Rough figures, taken from calculations and perturbed at random

When the arsenic-gallium pair (As_Si–Ga_Si) in α-quartz O₂Si is calculated with approximate HSE06, the (0/2-) thermodynamic transition level above the valence band edge is 5.97 eV.

When the lanthanum-tungsten pair (La_Hf–W_Hf) in monoclinic HfO₂ [P2₁/c, monoclinic] is calculated with approximate HSE06, the (-/2-) thermodynamic transition level above the valence band edge is 5.11 eV.